Machine-learning estimates, not calculations

crystal & functional & work of separation (WoS) [J/m²] \\
\hline
chalcopyrite silver aluminum telluride (110) on top of half-Heusler ZrCoBi(110) & ML-estimated r2SCAN+rVV10 & 1.67 \\
I41/amd ScPO4(100) on Fm-3m K2PdCl6(111) & ML-estimated r2SCAN+rVV10 & 0.51 \\